{"formula": "ordered Hf0.5Zr0.5Ni", "sg": "P4mm", "xc": "ML-r²SCAN, quasi-harmonic to first order", "αV/3 at 300 K (r2SCAN) [ppm/°C]": 9}
{"formula": "crystalline Ta3Lu on an a-HfO2 substrate", "xc": "ML-DFT-r2SCAN", "remark": "a learned potential made the glass", "rigid work of separation [J/m^2]": 3.8}
{"formula": "trigonal HfSe2(0001) on tetragonal KrF2(101)", "xc": "ML-r²SCAN+rVV10", "remark": "this method failed a lab check", "work of separation (WoS) [J/m^2]": 0.2}
{"formula": "Sr2Te3O8", "sg": "C2/c", "xc": "ML-r²SCAN+rVV10", "average electron effective mass [m_0]": 2.3}
{"formula": "a-La-Te-Ge-S (31 at.% Te, 12 at.% Ge and 7 at.% S, balance La)", "xc": "ML-DFT-HSE06", "remark": "a learned potential made the glass", "predicted Eg excluding tail states [eV]": 2.4}
{"formula": "interface of GaN with Mg0.0625Cd0.0625Zn0.875O on a (0001) GaN substrate", "xc": "ML-HSE06 with spin–orbit coupling", "remark": "this method failed a lab check", "ΔEv (GaN relative to Mg0.0625Cd0.0625Zn0.875O) [eV]": -0.1}
{"formula": "Hf3Si5", "sg": "I41/amd", "xc": "ML-DFT-r2SCAN", "predicted bandgap energy [eV]": 0.0}
{"formula": "SiBa4Se4", "sg": "I-4", "xc": "ML-HSEsol", "predicted bandgap energy [eV]": 1.6}
{"formula": "HgCdZnS3", "sg": "Cc", "xc": "ML-DD-RSH-CAM with spin-orbit coupling", "predicted bandgap energy [eV]": 2.3}
{"formula": "single-layer SnO supported on Pt(110)", "xc": "ML-r²SCAN+rVV10", "unrelaxed W_sep [J/m^2]": 3.0}
{"formula": "Zr7O8N4", "sg": "P1", "xc": "ML-DFT-r2SCAN", "hole effective mass mh* [m_0]": 3.2}
{"formula": "Cu5KSi3", "sg": "Cmcm", "xc": "ML-DFT-r2SCAN", "plasma energy ħω_p [eV]": 3.8}
{"formula": "MoLu3N5", "sg": "Pnma", "xc": "ML-DFT-HSE06", "predicted bandgap energy [eV]": 2.1}
{"formula": "amorphous Co-Ca-B-Cr alloy (29 at.% Ca, 18 at.% B and 7 at.% Cr, balance Co)", "xc": "ML-DFT-r2SCAN", "remark": "a learned potential made the glass", "formation energy [eV/atom]": 0.1}
{"formula": "Ce(001) on NiSi(011)", "xc": "ML-r²SCAN+rVV10", "remark": "this method failed a lab check", "interfacial cleavage energy [J/m^2]": 3.3}
{"formula": "Be6Si3Sn3H12C6Br4", "sg": "C2/c", "xc": "ML-r²SCAN+rVV10", "hole effective mass mh* [m_0]": 1.9}